Machine-learned estimates follow: all values approximate what the named method would give, and none is a calculation or measurement. Some random noise has been added.

As for a single Mn interstitial bound to the vacancy-dopant cluster Al2V in Ge (Fd-3m), the trap binding energy (last interstitial only, all species neutral, positive if trapped) with estimated HSE06 comes out at about 2.6 eV.
For reference, the estimated HSE06 pairing energy (isolated neutral defects minus neutral pair, positive if bound) for BN (P63/mmc) containing interstitial Na and one S atom in an interstitial position as nearest neighbours is about 3.9 eV.
Estimated r2SCAN dopant segregation energy for a substitutional Be atom sitting between the NbGe2 film and the Si(110) surface (remark: an idealized interface): -1.8 eV.
The bulk-to-interface transfer energy (dopant energy at the best interface site minus that in the semiconductor) that estimated r2SCAN assigns to an interstitial F atom at the interface of Si(001) with an overlayer of amorphous Ga2O3 (remark: an idealized interface; a learned potential made the glass) is -2.6 eV.
Note that the estimated r2SCAN relaxed adhesion energy (work per area to split the interface, minimized over which surface keeps the impurity) for Ir(111) in contact with V-ended VB2(0001) (aluminium diboride structure) across an interface containing a sheet density of 3.7e14 F atoms per cm² (remark: not checked against measurements) is 2.8 J/m2.
Based on estimated r2SCAN+rVV10, the interfacial work of separation for Ir(111)/Sr-ended orthorhombic perovskite-type SrHfO3(010) with an amount of Si equivalent to 0.40 ML between film and substrate (remark: this method failed a lab check: a work of adhesion's change between two substrates) is estimated at 2.26 J/m².
Going by estimated r2SCAN, the relaxed adhesion energy (work per area to split the interface, minimized over which surface keeps the impurity) for the interface between Sb(0001) and ilmenite-type MgTiO3(10-14) containing 3.3e14 atoms/cm² of Mg (remark: not checked against measurements) should be 0.50 J/m2.
We report the estimated r2SCAN segregation energy (energy change on moving the dopant from inside the semiconductor to its most stable interface site) for the Na interstitial at the plane of contact between Ti5Ge3 and SiGe(110) (remark: an idealized interface) as about -0.8 eV.
[estimated HSE06] The defect-defect binding energy for a vacancy left by a missing Hf atom and one Pt atom in place of a host Zr atom side by side in HfZrO4 (Pc) (remark: all defects neutral) is 0.37 eV.
Estimated r2SCAN | Pd on Ge(001) with the Sb-on-Ge substitution at the interface (remark: an idealized interface) | segregation energy (dopant energy at the best interface site minus that inside the semiconductor) | -1.0 eV
Turning to Sn(100) deposited over S at a dose of 2.4e14 cm^-2 on lithium niobate-type LiNbO3(11-20) (remark: not checked against measurements), the estimated r2SCAN relaxed work of separation (cost per unit area of detaching the film, with the impurity on the more favourable face) amounts to 0.05 J/m2.
Our estimated r2SCAN estimate of the interfacial segregation energy (energy at the preferred interface site, taking the semiconductor interior as zero) for the PtGe (MnP type)/Si(001) heterointerface hosting the Co_i defect (remark: an idealized interface) is -1.5 eV.
The binding energy for the Li_i defect paired with As at a site normally held by O at nearest-neighbour distance in MgO (Fm-3m) (remark: all defects neutral), according to estimated HSE06, is 5.1 eV.
The association energy (energy released on pairing, with all species neutral) that estimated HSE06 assigns to an interstitial N atom paired with interstitial Ta at nearest-neighbour distance in zircon, ZrSiO4 is 5.40 eV.
Here the defect-defect binding energy for Ni occupying one Ge site with one Sb atom in place of a host O atom as its nearest neighbour in rutile GeO2 (remark: all defects neutral) is given by estimated HSE06 as 2.24 eV.
We consider the dopant-decorated vacancy InZn2V in germanium (remark: all defects neutral), for which the estimated HSE06 total vacancy-dopant binding energy is 3.29 eV.
In the estimated r2SCAN description of substitutional As placed at the amorphous Al2Ti2O7-on-Si(001) interface (remark: an idealized interface; a learned potential made the glass), the dopant segregation energy (best interface site relative to the semiconductor interior, negative if the interface is preferred) is -0.5 eV.
Estimated r2SCAN dopant segregation energy for TaGe2 on Si(001) with a substitutional Al atom at the interface (remark: an idealized interface): -1.41 eV.
